About these data: all values are estimated by a machine-learned model of the named method and are neither calculated nor measured. Some random noise has been added.

With exchange and correlation described by ML-estimated r2SCAN+rVV10, the impurity-modified work of separation for the Ag(111)-on-Ti-ended Ti2AlC(0001) interface carrying 3.1 atoms/nm² of S (remark: this method has passed no lab check, and failed one on pairs that react) is 2.1 J m-2.
In this work, the pair binding energy for neutral defects (positive = bound) for the Hf-Ge pair (Hfᵢ–Ge_In) in IGZO (InGaZnO₄) (P2/m, no. 10, compositionally ordered alloy) at the ML-estimated HSE06 level is 0.68 eV.
When Au(111) on ReO3(110) with a sheet density of 3.8e14 Zr atoms per cm² between them (remark: not checked against measurements) is treated with ML-estimated r²SCAN, the relaxed work of separation is 1.1 J m-2.
For reference, the ML-estimated HSE06 incremental interstitial binding energy for the Cr_i defect attached to a dopant-vacancy complex of composition N4V in Ge (remark: all defects neutral) is about 2.0 eV.
Turning to the Nb(110)/BaF2(110) boundary decorated with 4.5e14 atoms/cm² of H (remark: not checked against measurements), the ML-estimated r²SCAN interfacial work of separation amounts to 0.3 J m-2.
Property: binding energy E_b for neutral defects (energy released on pairing); system: a pair made of an Y substitutional and a La substitutional in α-Ge; ML-estimated HSE06 value: 2.46 eV.
Our ML-estimated HSE06 estimate of the sequential binding energy (energy with which the preformed neutral cluster holds one further neutral interstitial) for a dopant-vacancy complex of composition SnV in Si-I after capturing an extra Li atom between lattice sites is 1.7 eV.
Note on a vacancy whose nearest neighbours include three Zn and one C in Si-I (remark: all defects neutral): overall binding energy with ML-estimated HSE06 is about 5.5 eV.
Question: For the Rh(111)/YF3(010) junction incorporating Cl at a coverage of 0.65 ML (remark: not checked against measurements), what is the impurity-modified work of separation in ML-estimated r²SCAN? Answer: 0.1 J m-2.
